Estimates for ideal, clean interfaces

- rhombohedral NaHoS₂(0001) covered by orthorhombic Pd₃Te₂(110): estimated r2SCAN+rVV10 (remark: this method failed a lab check: work of separation) work of separation 0.69 J/m^2
- orthorhombic CoB(001) covered by hexagonal Mo₂GaC(0001): estimated r2SCAN+rVV10 work of separation 6.36 J/m^2
- Im-3m V(110) on Fm-3m Al(111): estimated r2SCAN+rVV10 work of separation 4.24 J/m^2
- I4/mmm MoSi2(001) on P4/nmm NdSF(001): estimated r2SCAN+rVV10 (remark: this method failed a lab check: work of separation) work of separation 1.09 J/m^2